Estimates, from a fitted model

For each compound: ML-estimated band-gap energy [eV]; ML-estimated thermal conductivity κ [W m⁻¹ K⁻¹]; ML-estimated shear modulus [GPa]; ML-estimated formation enthalpy [eV/atom]
Cr4Cd2GaAgTe10: 0.45 1.12 19.0 -0.40
NiSb0.97P0.03O3 (space group P-1): 2.53 4.13 66 -1.46
Ag3SBr0.3I0.7: 1.01 0.224 11.0 -0.20
KCaF3: 10.86 4.44 28.1 -3.74
Sb2Se2.9S0.1: 1.16 0.83 14.0 -0.26
H2AgLa0.54Sb0.46Br6 (space group Fm-3m, no. 225): 2.81 0.312 6.1 -0.89
Sr3N0.276P0.644O0.06Sb: 1.18 1.10 29.5 -1.18
Cd3O2Se7: 1.89 0.87 13.8 -0.44
Ta0.3H0.7N: 2.60 3.98 25.8 -0.32
Rb2W3Te3O16: 3.62 1.31 26.5 -1.85
HgNiS2: 1.03 2.23 21.6 -0.36
RuPb2S2O6: 2.15 1.59 26.4 -1.26
Cs6P3Al (space group P2_1/m, no. 11): 1.12 0.498 7.2 -0.57
Ba7Mg3Fe2Se4S9: 1.57 0.98 22.8 -1.89
Al0.3In0.7N: 2.01 21.8 75 -0.53
Ba4Ge3S9F2: 2.94 0.90 17.9 -1.82
ZnGa2Se3.2S0.8: 2.68 3.01 27.7 -0.85
BaAl2(As2O7)2 (space group C2/c, no. 15): 4.78 3.29 47.0 -2.20
HgYb2S4: 2.12 1.57 22.7 -1.57
MgGa1.95Al0.05Se4: 2.93 1.98 19.9 -0.97
ZnSe0.85O0.15: 2.30 3.90 29.5 -0.94
ZnH2: 4.64 5.01 15.6 0.04
SrGaAgS3 (space group Cmcm, no. 63): 2.66 0.84 25.5 -1.25
Ca3Fe1.94Al0.06SeO9: 2.24 3.21 61 -2.33
K2ZrS3: 2.51 1.69 14.7 -1.72
Zn0.98Cd0.02Te: 2.25 8.2 23.0 -0.60
Li2Ca0.4Sr0.6SnS4: 2.86 1.50 21.7 -1.41
InAg(GeSe3)2: 1.68 0.68 16.0 -0.41
CsFe(WO4)2: 2.61 2.25 21.6 -2.14
Al0.9Cd0.1N: 4.88 17.9 113 -1.46
Cs2Hg6Se7: 1.10 0.390 11.9 -0.53
Zn0.64Cd0.36In2S4: 2.47 2.60 25.8 -0.80